| formula | symmetry | functional | vib. free energy (50 K) [meV atom⁻¹] |
|---|---|---|---|
| C4Li7ClN2Na2O4S | Imma, orthorhombic | ML-r2SCAN+rVV10 | 83 |